According to ML-r2SCAN, Ba1 F7 V1 [P-1, no. 2] has a me* of 23 m_0. At the ML-r2SCAN level, In and Ir on each other's sites in In2 Ir5 Se1 [I4/mcm, no. 140] (charge: 0) shows a swap energy ΔE_swap for two nearby atoms of 1.7 eV.